Estimated by a model fitted to DFT

| compound | symmetry | case | theory | remark | result |
|---|---|---|---|---|---|
| rutile GeO2 | P42/mnm | complex of substitutional Al on the Ge sublattice and Te in place of one O atom | estimated HSE06 | shallow levels aren't counted | transition level above valence band (0/-1) 1.91 eV |
| β-Si3N4 | - | Zr on Si's site next to interstitial H | ML-predicted HSE06 | shallow levels aren't counted | location of ε(+1/-1) above the valence band edge 3.01 eV |
| 4H-SiC | P63mc | Cl on Si's site next to vanadium (V, which isn't a vacancy) on Si's site | ML-hybrid DFT (HSE06) | shallow levels aren't counted | transition level above valence band (+2/+1) 1.29 eV |
| Hf0.5Zr0.5O2 in hafnia's polar orthorhombic form, with Hf and Zr in alternate (001) planes | - | Ge on Zr's site next to Mn on Zr's site | ML-estimated HSE06 | shallow levels aren't counted | 0/-1 level relative to the VBM 1.96 eV |
| zinc-blende BN | - | Be_i interstitial paired with a Mn atom at an interstitial site | ML-HSE06 | shallow levels aren't counted | transition level above valence band (+4/+3) 1.04 eV |
| beta-Ga2O3 | C2/m | one Mn atom in an interstitial position immediately neighbouring the V_Ga defect | ML-HSE06 | shallow levels aren't counted | transition level above valence band (0/-1) 2.5 eV |
| monoclinic ZrO2 | - | substitutional Ba on the Zr sublattice paired with La replacing a Zr atom | estimated HSE06 | shallow levels aren't counted | -1/-3 ionization level above the VBM 1.87 eV |
| low quartz (SiO2) | - | B substituting for Si in the first coordination shell of a single As atom replacing Si | ML-HSE06 | shallow levels aren't counted | position of the 0/-2 level above the VBM 5.4 eV |
| wurtzite GaN | P63mc | first-neighbour pair formed by one Mo atom in place of a host Ga atom and a single S atom replacing N | ML-estimated HSE06 | shallow levels aren't counted | (+1/0) level measured from the valence band maximum 3.05 eV |
| zinc-blende SiGe | - | vacancy of Si next to interstitial Fe, an ordered alloy | estimated HSE06 | shallow levels aren't counted | transition level above valence band (+1/0) 0.08 eV |
| zinc-blende ZnS | - | C on S's site next to Mg on Zn's site | surrogate HSE06 | shallow levels aren't counted | E(0/-1) − E_VBM 1.11 eV |
| 2H-WSe2 | P63/mmc | Cd on W's site next to interstitial vanadium (V, which isn't a vacancy) | estimated HSE | shallow levels aren't counted | donor level (0/+1) above Ev 0.22 eV |
| alpha-Al2O3 | R-3c | N substituting for O paired with Sn at an Al site | ML-HSE06 | shallow levels aren't counted | ε(0/-2) referenced to the valence band edge 6.64 eV |
| w-AlN | - | K atom at an interstitial site beside a K atom occupying an Al site | ML-predicted HSE06 | shallow levels aren't counted | +1/0 level, VBM-referenced 1.21 eV |
| zircon, ZrSiO4 | - | Zn occupying one Zr site as a nearest neighbour of B occupying one Si site | ML-HSE06 | shallow levels aren't counted | location of ε(-1/-2) above the valence band edge 1.87 eV |
| diamond cubic Si | Fd-3m | one Mn atom in an interstitial position immediately neighbouring substitutional Sb on the Si site | estimated HSE06 | shallow levels aren't counted | +2/+1 ionization level above the VBM 0.66 eV |